Surrogate-model predictions

1. PdTe(10-10) covered by NbIr3(100): estimated r2SCAN+rVV10 work of separation 3.15 J/m^2
2. Na2Te(111) covered by ScPt3(111): estimated r2SCAN+rVV10 (remark: this method failed a lab check: work of separation) work of separation 0.89 J/m^2
3. rhombohedral LaAlO3(10-11) covered by Ta5N6(0001): estimated r2SCAN+rVV10 (remark: this method failed a lab check: work of separation) work of separation 2.79 J/m^2
4. ZnRh2O4(110) covered by c-BN(110): estimated r2SCAN+rVV10 work of separation 1.8 J/m^2